Estimates from a network trained on simulations for possibly hypothetical materials (not first-principles results).

With ML-r2SCAN+rVV10, we obtain for BaCoSi (No. 129) a resistivity times mean free path along worst axis of 43 ×10⁻¹⁶ Ω m².